Machine-learning estimates, not calculations

| Formula | Functional | Work of separation [J/m^2] |
|---|---|---|
| Ir2P(100) covered by CuAu(001) | ML-predicted r2SCAN+rVV10 | 4.29 |
| Pm-3m TmTl(110) on Fm-3m CoSi2(111) | ML-predicted r2SCAN+rVV10 | 2.56 |